# Machine-learning estimates for materials that may not exist

orthorhombic antimony selenide (100) covered by tetragonal bismuth oxybromide (001) by ML-r2SCAN+rVV10 (remark: this method failed a lab check) => work of separation 0.19 J/m²